Learned estimates of DFT results for real and hypothetical materials

With ML-DFT-r2SCAN, we obtain for CaCuAl6 (space group P4/mmm) a transverse elastic wave velocity vt of 4.04 km s⁻¹.
With ML-r2SCAN+rVV10, we obtain for C6H4Ag2N4 (space group P21/c) a transverse elastic wave velocity vt of 2.28 km s⁻¹.
Calculations on VPd4Pt4 (space group I4/mmm) with ML-DFT-r2SCAN yield a transverse elastic wave velocity vt of 2.21 km s⁻¹.
With ML-DFT-r2SCAN, we obtain for Y2PdIn3 (space group P3m1) a transverse elastic wave velocity vt of 2.38 km s⁻¹.
With ML-r2SCAN+rVV10, we obtain for HgGa2Se4 (space group I-4) a transverse elastic wave velocity vt of 1.87 km s⁻¹.
Calculations on Y6Bi2O3Se (space group C2/m) with ML-r2SCAN+rVV10 yield a transverse elastic wave velocity vt of 2.56 km s⁻¹.
Calculations on Sr6AlSb2 (space group P-62m) with ML-r2SCAN+rVV10 yield a transverse elastic wave velocity vt of 2.01 km s⁻¹.
With ML-r2SCAN+rVV10, we obtain for O10H4N2S2 (space group P-1) a transverse elastic wave velocity vt of 2.35 km s⁻¹.
Calculations on Cd2TeSe (space group I-42d) with ML-r2SCAN+rVV10 yield a transverse elastic wave velocity vt of 1.57 km s⁻¹.
Calculations on CaNiPtGe2 (space group I-4m2) with ML-DFT-r2SCAN yield a transverse elastic wave velocity vt of 1.93 km s⁻¹.
With ML-DFT-r2SCAN, we obtain for PdI2F8 (space group P-6m2) a transverse elastic wave velocity vt of 1.48 km s⁻¹.
With ML-DFT-r2SCAN, we obtain for Sr3La3Ni3Pd3Rh16 (space group Pmm2) a transverse elastic wave velocity vt of 2.43 km s⁻¹.
Calculations on Gd3Sc6Tc3Os2O7 (space group I4mm) with ML-DFT-r2SCAN yield a transverse elastic wave velocity vt of 3.21 km s⁻¹.
Calculations on C11H14Ag2I3NBi2 (space group P-1) with ML-r2SCAN+rVV10 yield a transverse elastic wave velocity vt of 1.28 km s⁻¹.
Calculations on skutterudite RuSb3 with ML-DFT-r2SCAN yield a transverse elastic wave velocity vt of 2.48 km s⁻¹.
With ML-DFT-r2SCAN, we obtain for CrMo3 (space group Cmmm) a transverse elastic wave velocity vt of 3.58 km s⁻¹.